# Output of a DFT surrogate

We ran ML-r2SCAN+rVV10 on amorphous Ge11Si9Te45S35 (remark: a learned potential made the glass) and found that its modulus of elasticity in tension is 17.0 GPa.